Surrogate-model predictions

- θ-Al2O3, yttrium substituting for aluminum beside cadmium at an aluminum site: ML-predicted HSE06 binding energy (positive if they attract) (Fermi level at the valence band's top) -0.02 eV